Estimates, from a fitted model

For each compound: ML-estimated Debye temperature Θ_D [kelvin]; ML-estimated heat of formation [eV/atom]; ML-estimated modulus of elasticity [gigapascals]
BPGe [Pnma, orthorhombic]: 650, -0.26, 256
ZnGe: 308, 0.01, 91
Co4ZrB: 475, -0.39, 259
Sr2Mn2CuAs1.4P0.6O2: 273, -1.56, 111
SrSn3: 196, -0.49, 53
TiZrTaN3: 598, -1.64, 420
Nb0.5Mn2.5: 419, -0.10, 202
Mn6LiGe3BrO14: 448, -2.02, 114
B3Pt7: 253, -0.19, 171
Sr0.15Y2.85Ga5O12: 578, -2.93, 227
GaCrGe: 361, -0.12, 145
Pd2CoY: 281, -0.59, 134
Mn12I17 [I-43m, cubic]: 133, -0.68, 21.4
YTlCr: 233, -0.26, 94
Bi14Ni3 [Fddd, orthorhombic]: 118, 0.00, 38.0
HoHg3PPd2: 189, -0.60, 92
Mg3SiPb3S11: 226, -0.83, 44.7
TiNi3Ru: 443, -0.36, 254
CuSb: 241, -0.03, 77
Zn3H14S3N2O16: 376, -1.19, 42.1
AlCuSe3Zn: 269, -0.82, 76
LaB2: 533, -0.55, 237
Hf3Al2Ba3Se12: 201, -1.69, 54
Ti0.95In0.05: 391, -0.06, 121
Cu4AuSc: 298, -0.31, 146
GdC13 [Fm-3c, cubic]: 800, -0.03, 322
Ni5Hg: 326, 0.03, 167
Re2Nb: 306, -0.11, 283
FeSrGe3 [I4mm, tetragonal]: 285, -0.36, 102
BiSmRb2TeS3: 195, -1.33, 49.0
HoRuSi2: 365, -0.84, 180
SSc3: 401, -1.10, 111